{"formula": "monoclinic scandium oxide Sc2O3", "sg": "C2/m", "case": "V_O center", "xc": "ML-HSE", "remark": "further charges may be stable", "transition level above valence band (+1/0) [eV]": 4.15}
{"formula": "rhombohedral GeO2", "sg": "R-3m", "case": "N_O center", "xc": "ML-r2SCAN+rVV10 with HSE06 band edges", "remark": "further charges may be stable", "transition level above valence band (+1/0) [eV]": 1.17}
{"formula": "orthorhombic hafnium thorium oxide HfThO4", "sg": "Cmmm", "case": "V_O center", "xc": "ML-HSE", "remark": "further charges may be stable", "transition level above valence band (+1/0) [eV]": 4.29}
{"formula": "tetragonal Sr4P2O", "sg": "I4/mmm", "case": "Sr_i center", "xc": "ML-HSE", "remark": "further charges may be stable", "transition level above valence band (+1/0) [eV]": 2.00}
{"formula": "BaSrTeS", "sg": "R3m", "case": "La on Ba's site", "xc": "ML-HSE", "remark": "further charges may be stable", "transition level above valence band (+1/0) [eV]": 2.36}
{"formula": "monoclinic ordered LiCdBr0.75Cl2.25", "sg": "P21/c", "case": "Cd_Li center", "xc": "ML-HSE", "remark": "further charges may be stable", "transition level above valence band (+1/0) [eV]": 3.89}
{"formula": "orthorhombic magnesium indium sulfide MgIn2S4", "sg": "Pnma", "case": "S_i center", "xc": "ML-HSE", "remark": "further charges may be stable", "transition level above valence band (+1/0) [eV]": 0.90}
{"formula": "monoclinic SiS2", "sg": "P21/c", "case": "F_S center", "xc": "ML-DD-RSH-CAM", "remark": "further charges may be stable", "transition level above valence band (+1/0) [eV]": 2.51}
{"formula": "triclinic lanthanum zirconium oxide La4Zr3O12", "sg": "P1", "case": "F_O center", "xc": "ML-r2SCAN with HSE06 band edges", "remark": "further charges may be stable", "transition level above valence band (+1/0) [eV]": 4.63}
{"formula": "monoclinic Ga2Si2O7", "sg": "C2/c", "case": "Ga_Si center", "xc": "ML-HSE", "remark": "further charges may be stable", "transition level above valence band (+1/0) [eV]": 0.42}
{"formula": "tetragonal ordered Al2CSe0.5S0.5", "sg": "I-4", "case": "Ti_Al center", "xc": "ML-HSE", "remark": "further charges may be stable", "transition level above valence band (+1/0) [eV]": 1.62}
{"formula": "trigonal Sc3Pt2AuSnSb2", "sg": "P3m1", "case": "V_Au center", "xc": "ML-HSE", "remark": "further charges may be stable", "transition level above valence band (+1/0) [eV]": 0.02}
{"formula": "orthorhombic Sr3Sb2N4", "sg": "Pnnm", "case": "N_i center", "xc": "ML-r2SCAN+rVV10 with HSE06 band edges", "remark": "further charges may be stable", "transition level above valence band (+1/0) [eV]": 0.65}
{"formula": "tetragonal ordered Na0.5Li1.5O", "sg": "P4/nmm", "case": "Zn_Li center", "xc": "ML-r2SCAN with HSE06 band edges", "remark": "further charges may be stable", "transition level above valence band (+1/0) [eV]": 4.95}
{"formula": "cubic ordered Mg0.125Zn0.875S", "sg": "F-43m", "case": "Zn_S center", "xc": "ML-r2SCAN with HSE06 band edges", "remark": "further charges may be stable", "transition level above valence band (+1/0) [eV]": 2.10}
{"formula": "orthorhombic calcium magnesium germanide CaMgGe", "sg": "Pnma", "case": "Co_Mg center", "xc": "ML-r2SCAN with HSE06 band edges", "remark": "further charges may be stable", "transition level above valence band (+1/0) [eV]": 0.01}